Surrogate-model predictions

Li₂S (111) on trigonal La₂O₃ (011̄1) was studied in ML-r²SCAN+rVV10, where its work of separation equals 0.93 J/m².
Within ML-r²SCAN+rVV10, Fm-3m LaBi(100) on Fd-3m LaRu2(111) is found to have a work of separation of 1.41 J/m².
Within ML-r²SCAN+rVV10, Hf₅Si₃ (0001) on Ac (100) is found to have a work of separation of 2.46 J/m².
Within ML-r²SCAN+rVV10, PtF₄ (110) on Al₅C₃N (0001) is found to have a work of separation of 1.73 J/m².
Within ML-r²SCAN+rVV10, CoPt (100) on Y₅Ge₃ (101̄0) is found to have a work of separation of 3.67 J/m².
Within ML-r²SCAN+rVV10, Pnma Pt2Ge3(100) on Pnma ZrGe(001) is found to have a work of separation of 2.63 J/m².
Within ML-r²SCAN+rVV10, a film of Ag (001) on PtCoO₂ (112̄0) (delafossite type) (remark: this method has passed no lab check, and failed one on pairs that react) is found to have a work of separation of 1.79 J/m².
BAs (110) on ScAlN₂ (010) [wurtzite (10-10)] was studied in ML-r²SCAN+rVV10, where its work of separation equals 2.91 J/m².
Within ML-r²SCAN+rVV10, Ru (0001) on V₃S (110) is found to have a work of separation of 4.38 J/m².
BaAg₅ (0001) on LiAlSi (110) was studied in ML-r²SCAN+rVV10 (remark: this method failed a lab check: work of separation), where its work of separation equals 1.51 J/m².
Cu₃Ge (100) on CdUO₄ (010) was studied in ML-r²SCAN+rVV10 (remark: this method failed a lab check: work of separation), where its work of separation equals 0.89 J/m².
Within ML-r²SCAN+rVV10, Ta₂B (001) on NdScO₃ (100) (remark: this method failed a lab check: work of separation) is found to have a work of separation of 2.27 J/m².
CaH₂ (011) on CaZnF₄ (101) was studied in ML-r²SCAN+rVV10, where its work of separation equals 1.54 J/m².
NbGa₃ (101) on Yb (111) was studied in ML-r²SCAN+rVV10, where its work of separation equals 2.5 J/m².
InGaN₂ (010) [wurtzite (10-10)] on ZnO (0001)A was studied in ML-r²SCAN+rVV10, where its work of separation equals 2.44 J/m².
Within ML-r²SCAN+rVV10, HfSi₂ (010) on MoN (101̄0) is found to have a work of separation of 3.38 J/m².
Within ML-r²SCAN+rVV10, Fm-3m LaSe(100) on I41/amd HfSiO4(110) (remark: this method failed a lab check: work of separation) is found to have a work of separation of 0.79 J/m².
Within ML-r²SCAN+rVV10, Fd-3m LuIr2(110) on Pm-3m MgAu(100) is found to have a work of separation of 3.33 J/m².
Ti₃AlC (110) on Ru₂B₃ (101̄0) was studied in ML-r²SCAN+rVV10, where its work of separation equals 5.58 J/m².
Within ML-r²SCAN+rVV10, ErAs (100) on Fe₃O₄ (110) is found to have a work of separation of 2.03 J/m².
a film of La (001) on SnO (001) (litharge type) was studied in ML-r²SCAN+rVV10 (remark: this method failed a lab check: a work of adhesion's change between two substrates), where its work of separation equals 0.93 J/m².
Within ML-r²SCAN+rVV10, MgAu (111) on TiSi₂ (001) [Fddd] is found to have a work of separation of 2.35 J/m².
Within ML-r²SCAN+rVV10, ZrB₂ (112̄0) on Hf₃Al₃C₅ (0001) is found to have a work of separation of 3.16 J/m².
Within ML-r²SCAN+rVV10, TaN (101̄0) [P6̄m2] on TiAl (110) is found to have a work of separation of 3.23 J/m².
K₂HgO₂ (001) on HfGeTe₄ (010) was studied in ML-r²SCAN+rVV10, where its work of separation equals 0.24 J/m².
Within ML-r²SCAN+rVV10, NiAl (110) on SbI₃ (011̄2) (remark: this method failed a lab check: work of separation) is found to have a work of separation of 1 J/m².
PtTe₂ (0001) on Ni₃Sn₄ (201̄) was studied in ML-r²SCAN+rVV10, where its work of separation equals 1.02 J/m².
Within ML-r²SCAN+rVV10, AcH₂ (110) on cubic CdSe (100) (remark: this method failed a lab check: work of separation) is found to have a work of separation of 1.45 J/m².
Within ML-r²SCAN+rVV10, Os (101̄1) on Sr₃SnO (110) is found to have a work of separation of 1.81 J/m².
Th₃P₄ (110) on Li₂Se (110) was studied in ML-r²SCAN+rVV10, where its work of separation equals 0.95 J/m².
Within ML-r²SCAN+rVV10, Sb (0001) on TiAl (101) is found to have a work of separation of 1.28 J/m².
Within ML-r²SCAN+rVV10, ThN (111) on CaIn₂P₂ (0001) (remark: this method failed a lab check: work of separation) is found to have a work of separation of 2.02 J/m².